Learned estimates of DFT results for possibly hypothetical materials:

Rb2HfSc3CrTe9 (C2/m) (absolute temperature 300 K) was studied in ML-r2SCAN+rVV10, where its isotopically pure lattice thermal conductivity equals 1.21 W/(m K).

a-Ti-Ca-Sc-O (cation ratio Ti:Ca:Sc = 36:33:31) was studied in ML-r2SCAN meta-GGA (remark: a learned potential made the glass), where its formation energy equals -3.23 eV/atom.

Within ML-r2SCAN+rVV10 with HSE06 band edges, CaMg2N2(0001) with a TaN(11-20) (P-6m2) overlayer (remark: this method failed a lab check) is found to have an electron barrier of 1.24 eV.

Within an ML model of a dielectric-dependent hybrid with spin–orbit coupling, the interface of YInO3 with PbZrO3, pseudomorphic on LaScO3(001) (remark: this method failed a lab check) is found to have an electron barrier from the first layer into the second of -0.81 eV.

Within ML-r2SCAN with HSE06's shift, a-Hf-Zr-Te-Y-O (cation ratio Hf:Zr:Te:Y = 61:18:12:9) (remark: a learned potential made the glass; this method failed a lab check) is found to have a predicted Tauc gap of 4.50 eV.

In0.5Al0.5P/In0.25Al0.5Ga0.25As0.0625P0.9375 on Zn0.75Cd0.25Se(001) was studied in ML-HSE06 with spin–orbit coupling (remark: this method failed a lab check), where its hole barrier from the first layer into the second equals -0.15 eV.

Within ML-r2SCAN+rVV10 with HSE06 band edges, CaPtF6(01-12) covered by RbLuSe2(0001) is found to have a valence offset (film less substrate) of 3.71 eV.

Within ML-r2SCAN meta-GGA, NaGeSi2BO8 (P-1) is found to have an electronic permittivity by r2SCAN of 2.56.

a film of FeAl6(001) on Ca2Ge(100) was studied in ML-r2SCAN+rVV10 (remark: this method failed a lab check), where its work of separation equals 1.61 J/m².

Within ML-r2SCAN meta-GGA, Nb6MnGa (Pm-3) is found to have a plasma frequency of 2.94 eV.

Within ML-r2SCAN+D3, amorphous germanium-silicon-arsenic-tellurium-selenium (20 at.% Ge, 13 at.% Si, 6 at.% As, 51 at.% Te and 10 at.% Se) (remark: a learned potential made the glass) is found to have a formation energy of 0.01 eV/atom.

Within ML-r2SCAN+rVV10, Im-3m Ta(111) on Fm-3m TaN(100) (remark: this method failed a lab check) is found to have a work of separation of 3.65 J/m².